# Surrogate-model predictions for materials that may not exist (not first-principles results)

## Sr7PbS8 (space group P4/mmm)
ML-r2SCAN+rVV10 results
remark: without LO-TO splitting
highest zone-center phonon frequency: 240 cm-1

## Ba12Ga2Pd3Pt (space group Cmme)
ML-r2SCAN results
remark: without LO-TO splitting
highest zone-center phonon frequency: 140 cm-1

## TlCoPO4 (space group Cc)
ML-r2SCAN+U results
remark: without LO-TO splitting
highest zone-center phonon frequency: 1126 cm-1

## Ag2HgGeO2S2 (space group C2/c)
ML-r2SCAN+rVV10 results
remark: without LO-TO splitting
highest zone-center phonon frequency: 714 cm-1